Neural-network predictions for materials that may not exist:

the CdSe (10-10) (P6_3mc)/Ta3N5 (110) (Cmcm) heterojunction was studied in ML-r2SCAN+rVV10 with HSE06 band edges, where its CBM of CdSe relative to Ta3N5 equals -0.35 eV.
Within ML-r2SCAN+rVV10 with HSE06 band edges, the CaAl4O7 (100) (C2/c)/LiCoO2 (0001) (R-3m) heterojunction, fit 2 is found to have a CBM of CaAl4O7 relative to LiCoO2 of 0.17 eV.
Within ML-r2SCAN+rVV10 with HSE06 band edges, the LiF (100) (Fm-3m)/Si3Ge (112) (P-4m2) [diamond structure (110)] heterojunction is found to have a CBM of LiF relative to Si3Ge of 4.94 eV.
C2/m ZnV2O6(001) on R-3c FeBO3(10-14), fit 2 was studied in ML-r2SCAN+rVV10 with HSE06 band edges, where its CBM of ZnV2O6 relative to FeBO3 equals -0.08 eV.
P21/c Sr2B2O5(100) on Fm-3m ThO2(110) was studied in ML-r2SCAN+rVV10 with HSE06 band edges, where its CBM of Sr2B2O5 relative to ThO2 equals -0.12 eV.
Within ML-r2SCAN+rVV10 with HSE06 band edges, the CaSe (100) (Fm-3m)/BaMoO4 (112) (I4_1/a) heterojunction, fit 2 is found to have a CBM of CaSe relative to BaMoO4 of 0.69 eV.
the GeSb2Te4 (0001) (R-3m)/Xe (110) (Fm-3m) heterojunction was studied in ML-r2SCAN+rVV10 with HSE06 band edges, where its CBM of GeSb2Te4 relative to Xe equals -3.27 eV.
F-43m CuCl(110) on R3m Sb2TeSe2(0001) was studied in ML-r2SCAN+rVV10 with HSE06 band edges, where its CBM of CuCl relative to Sb2TeSe2 equals 1.64 eV.
Within ML-r2SCAN+rVV10 with HSE06 band edges, the P (010) (Cmce)/Lu2WO6 (101) (P2/c) heterojunction, fit 2 is found to have a CBM of P relative to Lu2WO6 of -0.60 eV.
Within ML-r2SCAN+rVV10 with HSE06 band edges, the RbF (100) (Fm-3m)/AlGaN2 (010) (Pmc2_1) [wurtzite (10-10)] heterojunction is found to have a CBM of RbF relative to AlGaN2 of -0.54 eV.
the Sc2O3 (110) (Ia-3)/Sr2Ta2O7 (010) (Cmcm) heterojunction was studied in ML-r2SCAN+rVV10 with HSE06 band edges, where its CBM of Sc2O3 relative to Sr2Ta2O7 equals 2.24 eV.
the ZnPdF6 (01-12) (R-3)/Ba3Nb2O8 (0001) (R-3m) heterojunction was studied in ML-r2SCAN+rVV10 with HSE06 band edges, where its CBM of ZnPdF6 relative to Ba3Nb2O8 equals -4.83 eV.
P4/nmm BiOI(001) on F-43m BeSe(110) was studied in ML-r2SCAN+rVV10 with HSE06 band edges, where its CBM of BiOI relative to BeSe equals -1.88 eV.
the HfO2 (010) (Pbca)/BeSe (110) (F-43m) heterojunction was studied in ML-r2SCAN+rVV10 with HSE06 band edges, where its CBM of HfO2 relative to BeSe equals -0.73 eV.
the ThCu2P2 (0001) (P-3m1)/CaSc2O4 (100) (Pnma) heterojunction was studied in ML-r2SCAN+rVV10 with HSE06 band edges, where its CBM of ThCu2P2 relative to CaSc2O4 equals -2.64 eV.
the CaSe (100) (Fm-3m)/RhF3 (01-12) (R-3c) heterojunction was studied in ML-r2SCAN+rVV10 with HSE06 band edges, where its CBM of CaSe relative to RhF3 equals 1.00 eV.
Within ML-r2SCAN+rVV10 with HSE06 band edges, the BaSnO3 (100) (Pm-3m)/SiC (111)A (F-43m) heterojunction, fit 2 is found to have a CBM of BaSnO3 relative to SiC of -1.75 eV.
Within ML-r2SCAN+rVV10 with HSE06 band edges, the AlGaAs2 (001) (P-4m2) [zincblende (100)]/AlP (110) (F-43m) heterojunction is found to have a CBM of AlGaAs2 relative to AlP of 0.37 eV.
Within ML-r2SCAN+rVV10 with HSE06 band edges, the In2Se3 (10-10) (P6_1)/ZnTe (110) (F-43m) heterojunction is found to have a CBM of In2Se3 relative to ZnTe of -1.03 eV.
P63/mmc MoTe2(0001) on Fm-3m PbSe(110) was studied in ML-r2SCAN+rVV10 with HSE06 band edges, where its CBM of MoTe2 relative to PbSe equals 0.46 eV.
Within ML-r2SCAN+rVV10 with HSE06 band edges, the LaAlO3 (01-12) (R-3c)/MgH2 (100) (P4_2/mnm) heterojunction is found to have a CBM of LaAlO3 relative to MgH2 of 0.29 eV.
the MgSe2 (110) (Pa-3)/NaInSe2 (01-12) (R-3m) heterojunction was studied in ML-r2SCAN+rVV10 with HSE06 band edges, where its CBM of MgSe2 relative to NaInSe2 equals 1.24 eV.
Within ML-r2SCAN+rVV10 with HSE06 band edges, the CaAgP (10-10) (P-62m)/HfSe3 (001) (P2_1/m) heterojunction is found to have a CBM of CaAgP relative to HfSe3 of 0.06 eV.
Within ML-r2SCAN+rVV10 with HSE06 band edges, the TaRuSb (110) (F-43m)/BaTiO3 (010) (Amm2) heterojunction is found to have a CBM of TaRuSb relative to BaTiO3 of 0.80 eV.
Within ML-r2SCAN+rVV10 with HSE06 band edges, the Si (111) (Fd-3m)/K3AuO (100) (Pm-3m) heterojunction is found to have a CBM of Si relative to K3AuO of 0.22 eV.
Within ML-r2SCAN+rVV10 with HSE06 band edges, the Rb2O (110) (Fm-3m)/Bi2OS2 (001) (P4/nmm) heterojunction is found to have a CBM of Rb2O relative to Bi2OS2 of 2.24 eV.
Within ML-r2SCAN+rVV10 with HSE06 band edges, the BaB2Se6 (001) (Cmce)/MgAl2O4 (110) (Fd-3m) heterojunction is found to have a CBM of BaB2Se6 relative to MgAl2O4 of -2.52 eV.
Within ML-r2SCAN+rVV10 with HSE06 band edges, the OsAl2 (001) (I4/mmm)/AlInAs2 (100) (P-4m2) [zincblende (110)] heterojunction, fit 2 is found to have a CBM of OsAl2 relative to AlInAs2 of -0.29 eV.
Within ML-r2SCAN+rVV10 with HSE06 band edges, the SrMg2N2 (10-11) (P-3m1)/MgGeAs2 (110) (I-42d) heterojunction, fit 2 is found to have a CBM of SrMg2N2 relative to MgGeAs2 of 1.31 eV.
Within ML-r2SCAN+rVV10 with HSE06 band edges, the CaCrO4 (101) (I4_1/amd)/Al2O3 (100) (C2/m) heterojunction is found to have a CBM of CaCrO4 relative to Al2O3 of -3.62 eV.
Within ML-r2SCAN+rVV10 with HSE06 band edges, the ZrSe2 (0001) (P-3m1)/CdF2 (111) (Fm-3m) heterojunction is found to have a CBM of ZrSe2 relative to CdF2 of -1.19 eV.
the BaTiO3 (100) (Amm2)/TiCoSb (110) (F-43m) heterojunction, fit 2 was studied in ML-r2SCAN+rVV10 with HSE06 band edges, where its CBM of BaTiO3 relative to TiCoSb equals -0.62 eV.